Estimated by a model fitted to DFT

| Compound | Method | Remark | Work of separation [J/m²] |
|---|---|---|---|
| Pm-3m YPd3(111) on P63/mmc Lu(0001) | ML-r²SCAN+rVV10 | - | 3.46 |
| P63/mmc Ti(10-11) on Cmcm YGe(010) | ML-r²SCAN+rVV10 | - | 3.13 |
| Fm-3m Tl2PtCl6(111) with a R-3m YOF(0001) overlayer | ML-r²SCAN+rVV10 | - | 0.41 |
| Pnma CaZrO3(001) with a Fm-3m Co2FeAl(110) overlayer | ML-r²SCAN+rVV10 | this method failed a lab check: work of separation | 1.45 |
| Li(110) bonded to Ta-terminated TaB2(0001) (aluminium diboride type) | ML-r²SCAN+rVV10 | this method has passed no lab check, and failed one on pairs that react | 2.42 |
| Sb(0001) on MoN(10−11) (δ-MoN structure) | ML-r²SCAN+rVV10 | this method has passed no lab check, and failed one on pairs that react | 1.58 |
| Cmcm Pd3S(110) on I-43m Pd16S7(110) | ML-r²SCAN+rVV10 | - | 2.71 |
| Ibam Ba2ZnBi2(011) with a R-3c LaAlO3(11-20) overlayer | ML-r²SCAN+rVV10 | - | 1.07 |